At the ML-r2SCAN level, Sr3U2O19As4 in C2/c, monoclinic shows a hole mass of 10.6 m_e.
At the ML-r2SCAN level, Pd at infinite dilution in V (vanadium) in Im-3m, cubic shows a heat of solution from its element of -1.01 eV.